| compound | space group | functional | B0 [GPa] |
|---|---|---|---|
| Fe₆Ni₃SnGe₂Pt₁₂ | P4/mmm | ML-r2SCAN | 216 |
| Sc₉Ti₁₆Ag₃₀ | C2/m | ML-r2SCAN | 104 |
| Mg₂Al₅Si₂As₉ | P-1 | ML-r2SCAN | 69 |
| InCu₃Au₁₉ | P2₁/m | ML-r2SCAN | 148 |
| ScSnTaO₆ | Im-3m | ML-r2SCAN | 225 |
| Ta₄MnGa₂Si₃ | Pmm2 | ML-r2SCAN | 184 |
| AlZnGaSe₂S₂ | Pm | ML-r2SCAN | 45 |
| Ba₉Nd₄As₁₂P₆ | P4/mmm | ML-r2SCAN+rVV10 | 51 |
| TcFe₂P | I-4 | ML-r2SCAN | 201 |
| Zn₆Mn₅Ge₃N₁₄ | P3 | ML-r2SCAN | 161 |
| FeGeO₂ | R-3m | ML-r2SCAN | 146 |
| BeGa₂SiN₄ | P1 | ML-r2SCAN | 214 |